F-43m ZnTe(111)A/R-3m Ca2PI(0001) junction / ML-r²SCAN+rVV10 with HSE06 band edges / valence-band edge of the film above that of the substrate 0.09 eV
P-6m2 InSe(0001)/Pbam Pb3O4(100) junction / ML-r²SCAN+rVV10 with HSE06 band edges / valence-band edge of the film above that of the substrate 0.82 eV